Within ML-r2SCANh, AlMg2Ge2P5 [C222_1] (remark: without LO-TO splitting) is found to have a top optical phonon of 438 cm⁻¹. the Ag-Au compound AgAu6 [R-3] was studied in ML-DFT (r2SCAN) (remark: without LO-TO splitting), where its top optical phonon equals 158 cm⁻¹.